Formula, Space group, Theory, Reflectance at a wavelength of 450 nm [%]
V3Ga2Pd2W4, Immm, ML-r2SCAN meta-GGA, 55.7